# Approximate values from a learned model for possibly hypothetical materials (not calculations)

Sr3LaScN4 (R-3), at 300 K by ML-DFT (r2SCAN) => lattice thermal conductivity in 100 nm grains 2.24 W/(m K)
TaN(11-20) [P-6m2]/monoclinic CaTiSiO5(100) interface by ML-r2SCAN+rVV10 => interface dipole 0.81 eV
Si1−xGex (x = 0.1875)–GaAs1−xPx (x = 0.1875) heterointerface on a (110) GaAs substrate by ML-HSE06 with spin–orbit coupling => predicted second layer's gap 1.39 eV
barium terbium scandium sulfide BaTbSc3S7 (#127) by ML-r2SCAN+rVV10 => Young's modulus 101 GPa
amorphous Si69H25N6 at 2.355 g/cm³ by ML-r2SCAN with HSE06's shift (remark: a learned potential made the glass; this method failed a lab check) => refractive index at 633 nm 3.80
MgIn2O2S2 (#166) by ML-r2SCAN+rVV10 => electron mass (in the ab plane) 0.234 m_e
Zr-Pd-Ni compound ZrPd2Ni (#123) by ML-DFT (r2SCAN) => interband ε2 (1.25 eV) 20.2
cesium sodium hafnium fluoride CsNaHfF6 (#163) by ML-DFT (r2SCAN) => electron mass (in the ab plane) 0.61 m_e
Rb2Zr7Tl14Pb9Se31 (I-42m) by ML-DFT (r2SCAN) => electronic polarisability 85 Å³ per formula unit
Pd-Cu-Au compound Pd2CuAu6 (#12) by ML-DFT (r2SCAN) => interband ε2 (0.75 eV) 23.1
film of tetragonal ZrS(001) on orthorhombic Ta3N5(110) by ML-r2SCAN+rVV10 with HSE06 band edges (remark: this method failed a lab check) => hole barrier 2.15 eV
ordered Al0.5In0.5Ni2 (#216) by ML-DFT (r2SCAN) => lowest plasmon 14.9 eV